Ca4Nb2Pd19Sb4Si3 (P4mm) by ML-r²SCAN → energy of cohesion 4.54 eV per atom
MgRuSn4 (I4/mcm) by ML-r²SCAN → energy of cohesion 3.66 eV per atom
AlIn4KS5Se3 (R3m) by ML-r²SCAN+rVV10 → energy of cohesion 3.67 eV per atom
orthorhombic F6Mo by ML-r²SCAN+rVV10 → energy of cohesion 4.30 eV per atom